Calculated results with some random noise added

## HfO2 (Pca21), Al substituting for Hf next to a Ti atom occupying a Hf site
approximate HSE06 results
remark: Al_Hf–Ti_Hf(-8) may not be converged; some electrons of Al_Hf–Ti_Hf(-8) may be the host's own
energy of the -3/-8 transition above the valence band top: 5.81 eV